# Estimates from a network trained on simulations for real and hypothetical materials

1. KTa0.75Sb0.25O3/La0.5Bi0.5ScO3 heterostructure, coherently strained to (001)-oriented LaGaO3: an ML model of a dielectric-dependent hybrid + spin-orbit coupling (remark: this method failed a lab check) valence band offset (KTa0.75Sb0.25O3 relative to La0.5Bi0.5ScO3) -1.48 eV
2. Cr(NH3)2F3 (C2/m, No. 12): ML-HSE06 predicted band-gap energy 5.36 eV
3. KMnI3 (P63cm, No. 185): ML-r2SCAN+U+rVV10 predicted band-gap energy 3.32 eV
4. La3Al8Ag (Imma, No. 74): ML-r²SCAN plasma frequency ωp 2.91 eV
5. V2Sb3W3Au3O26 (P21, No. 4), Cl substitutional on O: ML-r2SCAN with HSE06 band edges (remark: further charges may be stable) (+/0) defect level above the top of the valence band 2.26 eV
6. FeGaF5 (C2/m, No. 12), (112)-oriented surface: ML-r2SCAN+U surface energy per unit area 0.56 J/m2
7. TlPb2GaSe4 (C2/m, No. 12): ML-r²SCAN ε(0) 41.6
8. amorphous B49Ba32Si19 oxide: ML-r2SCAN+rVV10 (remark: a learned potential made the glass) mass density ρm 3.66 g cm⁻³
9. Si0.85B0.15O1.22N0.47 glass: ML-r2SCAN with HSE06's shift (remark: a learned potential made the glass; this method failed a lab check) predicted band gap energy by the Tauc method 5.53 eV
10. Mg9In4 (I4/m, No. 87): ML-HSE06 predicted band-gap energy 0.00 eV
11. Pt3Sn (111)–SnS monolayer interface: ML-r2SCAN+rVV10 with HSE06 band edges (remark: this method failed a lab check) electron barrier height 1.07 eV
12. Pr9Al2RhS3 (P3m1, No. 156): ML-r²SCAN modulus of rigidity (G) 24.7 GPa
13. CaLa3Ti4O12 (Pm, No. 6), at 300 kelvin: ML-r2SCAN+U lattice contribution to thermal conductivity in the isotopically pure limit 4.3 W/(m K)
14. Mg5Pd10Sn16 (F-43m, No. 216): ML-r2SCAN, quasi-harmonic to first order average linear CTE at 300 K (r2SCAN) 14.2 ppm/K
15. Sr2MgPt (R3m, No. 160), (01-18)-oriented surface: ML-r2SCAN+rVV10 work function Φ 2.76 eV
16. Ag3Cu3P2S8 (P1, No. 1), neutral P vacancy, P-rich chemical potentials: ML-r2SCAN+rVV10 defect formation enthalpy ΔHf 2.97 eV